Estimates, from a fitted model

For each compound: ML-estimated E_g [eV]; ML-estimated thermal conductivity k [W/(m K)]; ML-estimated characteristic Debye temperature [K]; ML-estimated volume per atom [Å³ per atom]
Cu$_{3}$NbS$_{3.5}$Se$_{0.5}$, 2.46, 2.84, 288, 20.4
Bi$_{2}$Cl$_{0.1}$I$_{1.9}$O$_{11}$Se, 3.70, 0.90, 230, 15.21
SnB$_{2}$Pb$_{3}$Se$_{8}$, 1.32, 0.54, 155, 25.6
H$_{7}$SeClO$_{10}$, 5.96, 1.17, 281, 10.61
barium gallium indium selenide Ba$_{2}$Ga$_{1.95}$In$_{0.05}$Se$_{5}$ (Pbca, No. 61), 2.44, 0.73, 200, 28.9
lanthanum neodymium copper sulfide La$_{0.6}$Nd$_{1.4}$CuS$_{4}$, 1.74, 0.95, 293, 21.0
Pt$_{0.873}$Se$_{0.097}$S$_{2}$, 0.95, 25.4, 258, 18.67
potassium holmium dysprosium chloride K$_{2}$Ho$_{0.75}$Dy$_{0.25}$Cl$_{5}$, 6.22, 0.86, 200, 29.1
PbI$_{0.95}$Br$_{0.05}$F, 2.82, 0.59, 127, 26.3
Cl$_{0.04}$I$_{0.96}$, 1.24, 0.61, 101, 43.0
Cu5.7Co0.3Ge6O24H12, 3.60, 3.57, 424, 10.16
Rb3Nb9(TeS8)4, 1.42, 1.25, 225, 23.9
CrNbO$_{3.68}$S$_{0.32}$, 1.91, 2.19, 550, 11.62
Lu2HgO4, 3.39, 3.08, 267, 14.19
LiBi$_{0.03}$In$_{0.97}$I$_{4}$O$_{12}$, 4.15, 1.15, 238, 14.92
In$_{0.9}$B$_{0.1}$N, 1.20, 17.0, 408, 14.26
molybdenum tungsten selenide Mo$_{0.75}$W$_{0.25}$Se$_{2}$ (P6$_{3}$/mmc, No. 194), 1.52, 24.8, 251, 20.1
MoS$_{2}$O, 1.71, 6.3, 258, 19.64
lithium tantalum niobium oxide LiTa$_{0.27}$Nb$_{0.73}$O$_{3}$, 3.90, 3.10, 514, 10.57
sodium strontium tin telluride Na$_{2}$SrSnTe$_{4}$, 1.34, 0.76, 152, 33.0
C$_{6}$H$_{6}$O$_{2.92}$Si$_{0.08}$N$_{2}$, 3.49, 2.87, 311, 9.87
zinc calcium phosphide Zn$_{0.2}$Ca$_{4.8}$P$_{8}$, 1.74, 2.80, 420, 22.2
NiS4W, 0.82, 5.9, 272, 17.47
SnSbTe3, 0.40, 0.51, 165, 32.2